README: all listed values are machine-learned estimates of what the stated method would give and should not be cited as calculations or measurements. Some random noise has been added.

In ML-estimated HSE06, the binding energy of the complex (neutral defects, isolated defects minus complex) associated with S on O's site next to interstitial Zn in Si2N2O (Cmc21) is 0.1 eV.
Estimated binding energy (energy released on pairing) for neutral pair from neutral constituents for the Pt–Ag complex ($\mathrm{Pt_{i}}$–$\mathrm{Ag_{i}}$) in quartz-type GeO$_2$ (ML-estimated HSE06): 1.8 eV.
Going by ML-estimated HSE06, the binding energy (positive if they attract) (between neutral defects) for a complex of a C atom occupying a S lattice site and B in an interstitial position in zinc blende ZnS (F-43m, No. 216) should be 5.7 eV.
For a system consisting of Cd on Sr's site next to interstitial Na in tetragonal SrTiO3 (I4/mcm), the ML-estimated HSE06 binding energy (positive if they attract) (between neutral defects) is about 1.93 eV.
Applied to a complex of a Pd substitutional on Si and a P substitutional on N in β-Si3N4 (P63/m), ML-estimated HSE06 gives the binding energy (positive if they attract) (between neutral defects) as 3.12 eV.
Q: What is the ML-estimated HSE06 Eb for neutral defects (energy released on pairing) for substitutional Au on the Mo site complexed with substitutional Si on the S site in molybdenite (MoS₂) (P6₃/mmc)? A: 1.3 eV.
For reference, the ML-estimated HSE06 binding energy (positive if they attract) (between neutral defects) for a vacancy of Te next to Cu on Cd's site in zinc-blende CdTe (F-43m) is about 1.42 eV.
Turning to a Br–Na defect pair (Br_O–Na_Ti) in rutile (TiO2), the ML-estimated HSE06 binding energy of the complex for neutral defects (positive = bound) amounts to 3.8 eV.
Based on ML-estimated HSE06, the binding energy of the complex (positive = bound) for neutral pair from neutral constituents for a silicon-for-arsenic substitution neighboring a fluorine-for-arsenic substitution in B3 aluminum arsenide is estimated at 1.9 eV.
Going by ML-estimated HSE06, the neutral binding energy (referenced to the two isolated neutral defects, positive if pairing is favoured) for Cu substituting for W and one Ru atom adsorbed on the sheet on neighbouring sites in 1L WS2 should be about 4.7 eV.
ML-estimated HSE06 predicts the pairing energy (neutral defects, energy cost of separating the pair) for a W-for-Zr substitution adjacent to a Li interstitial (W_{Zr}–Li_{i}) in monoclinic ZrO2 (P21/c, monoclinic) to be 2.99 eV.
The ML-estimated HSE06 prediction for the binding energy Eb for neutral defects (isolated defects minus complex) of an antimony–gold defect pair (Sb_O–Au_i) in quartz-type germanium dioxide is 0.3 eV.
The ML-estimated HSE06 prediction for the E<sub>b</sub> (neutral defects, positive = bound) of the chromium interstitial neighboring antimony incorporated on the sulfur sublattice in molybdenite (molybdenum disulfide) (P6<sub>3</sub>/mmc) is about 1.0 eV.
